monoclinic ZrHf₂O₆ (311) surface (space group C2/c) by ML-r2SCAN+U -> surface energy 1.29 J/m2
non-crystalline SiZrO$_x$N$_y$ (Si:Zr = 68:32, O:N = 78:22) by ML-r2SCAN+rVV10 (remark: a learned potential made the glass) -> density 3.43 g/cm³
CaCd on an Al₂O₃ substrate, with 7 interfacial O atoms per nm² by ML-r2SCAN (remark: a learned potential made the glass; this method failed a lab check) -> effective work function 3.71 eV
monoclinic La₆Ge₂YSe₃ (space group C2/m) by ML-r2SCAN+rVV10 -> plasma frequency 2.78 eV
I222 Ag₂BaSnS₄(001)/I4̄2d CuInS₂(101) heterojunction by ML-r2SCAN+rVV10 with HSE06 band edges -> valence offset (film less substrate) 0.28 eV
tetragonal PtSiBe₂ (111) surface (space group P4/mmm) by ML-r2SCAN -> work function 4.66 eV
HfMn2Se2O2 (space group C2/c), (42-1) surface by ML-RPBE -> adsorption energy of H by RPBE 0.68 eV
monoclinic NpAc₂LaO₈ (100) surface (space group P2₁) by an ML model of the study of adsorption in HSE06 (starting from r2SCAN's structures) -> adsorption energy of H by HSE06 -1.63 eV
amorphous Nb50Ta36Al14 oxide by ML-r2SCAN+rVV10 (remark: a learned potential made the glass) -> formation energy -2.94 eV/atom
CaPt on a ZrO₂ substrate, with 2 interfacial O atoms per nm² by ML-r2SCAN (remark: a learned potential made the glass; this method failed a lab check) -> effective work function 3.69 eV
Mg10SiBPt12 (space group I4/mmm) by ML-r2SCAN -> plasma frequency 5.06 eV
single-layer BiOCl on a Cu(111) electrode by ML-r2SCAN+rVV10 -> unrelaxed work of separation 0.41 J/m²